CdTe(001)–CrB interface; ML-r2SCAN with HSE06 band edges (remark: this method failed a lab check); electron injection barrier 0.38 eV
ScGe in Cmcm, neutral Ge-site vacancy (V_Ge), μ_Ge at the Ge-rich limit; ML-r2SCAN; formation energy 2.32 eV
Ba6Be3Al7V3O24 in P-1; ML-r2SCAN; estimated band gap 0.95 eV
Ag2Sn(SO4)2 in R-3m; ML-r2SCAN; CBM effective mass 0.75 m₀
CuGa2O4 in Cmcm, Cu self-interstitial (Cu_i), in the growth regime where the defect forms most readily; ML-r2SCAN with HSE06 band edges (remark: further charges may be stable); formation energy with the Fermi level at midgap 2.82 eV
CdS(000-1)–Ti3Sb interface; ML-r2SCAN with HSE06 band edges (remark: this method failed a lab check); electron injection barrier 0.26 eV
Si(111)–WNi4 interface, with Te segregation; ML-r2SCAN with HSE06 band edges (remark: this method failed a lab check); electron injection barrier 0.38 eV
AlAsP (31.25% P)/InAlAs (6.25% In) heterojunction grown on GaAs(001); ML-HSE06 + spin-orbit coupling (remark: this method failed a lab check); valence band discontinuity ΔEv (positive if higher in the first layer) -0.18 eV